ML estimates for known or invented materials:

Calculations on the (11-20) surface plane of BaZrF₆ (barium hexafluorozirconate) (space group R-3m) with ML-r2SCAN+rVV10 yield an ionization potential of 9.47 eV.